crystal; theory; remark; interfacial work of separation [J/m²]
bilayer ZnPt2; ML-r²SCAN+rVV10; this method failed a lab check; 0.48
Ta2Te (2L); ML-r²SCAN+rVV10; this method failed a lab check; 0.52
V2NiSe6 (2L); ML-r²SCAN+rVV10; this method failed a lab check; 0.36
IrI3 (2L); ML-r²SCAN+rVV10; this method failed a lab check; 0.25
bilayer NiS2; ML-r²SCAN+rVV10; this method failed a lab check; 0.45
bilayer Zr5As2Te4; ML-r²SCAN+rVV10; this method failed a lab check; 0.38
VCl3 (2L); ML-r²SCAN+rVV10; this method failed a lab check; 0.20
Nb3TeBr7 (2L); ML-r²SCAN+rVV10; this method failed a lab check; 0.25